Estimated by a model fitted to DFT

According to estimated r2SCAN+rVV10, In(101) deposited on calcite-type MgCO3(10−14) (remark: this method failed a lab check: a work of adhesion's change between two substrates) has a work of separation of 0.33 J/m².
According to estimated r2SCAN+rVV10, tetragonal YSi2(001)/CdF2(110) (remark: this method failed a lab check: work of separation) has a work of separation of 0.99 J/m².